ML estimates for known or invented materials (not simulated directly).

Calculations on Ca2ZnGa3Pd4 in P-4m2 with ML-DFT (r2SCAN) yield an elastic constant C66 of 22.0 GPa.
Calculations on Ga6Po2Pt3SeO18 in Cmcm, no. 63 with ML-DFT (r2SCAN) yield an elastic constant C66 of 65.1 GPa.
With ML-DFT (r2SCAN), we obtain for VRh5Zn4 in C2/c, no. 15 an elastic constant C66 of 94.3 GPa.
With ML-DFT (r2SCAN), we obtain for Sc8IrGa2 in C2/m an elastic constant C66 of 44.6 GPa.
Calculations on gallium(III) phosphate in C2/c, no. 15 with ML-DFT (r2SCAN) yield an elastic constant C66 of 27.4 GPa.
Calculations on Ba2PtZn7 in P-4m2, no. 115 with ML-DFT (r2SCAN) yield an elastic constant C66 of 3.1 GPa.
With ML-DFT (r2SCAN), we obtain for SrLa2ThAl2Pd3 in Cmcm, no. 63 an elastic constant C66 of 21.5 GPa.
Calculations on ZrTiFe2Ir2Pd2 in P-4m2, no. 115 with ML-DFT (r2SCAN) yield an elastic constant C66 of 82.0 GPa.